# Estimates from a network trained on simulations for known or invented materials (not calculations)

Y2(CN2)3 [R-3c], Mg on Y's site
functional: ML-HSE
remark: further charges may be stable
acceptor level (0/1-) above Ev: 0.71 eV